Predictions of a model fitted to DFT for known or invented materials (not first-principles results)

With ML-r²SCAN, we obtain for LaSe/AlGaSb$_2$(001) an interface energy of 0.22 J/m². With ML-HSE06 + spin-orbit coupling, we obtain for the In$_{0.125}$Ga$_{0.875}$P–Al$_{0.125}$Ga$_{0.875}$P heterointerface, pseudomorphic on Al$_{0.4375}$Ga$_{0.5625}$P(001) (remark: this method failed a lab check) a hole barrier from the first layer into the second of 0.13 eV. With ML-r²SCAN+U, we obtain for Li$_4$Fe$_3$AlO$_8$ [P$\bar{4}$m2] a bulk modulus of 143 GPa. Calculations on HfVAl$_4$B$_{12}$ [P6mm] with ML-r²SCAN yield a formation energy of -0.31 eV/atom.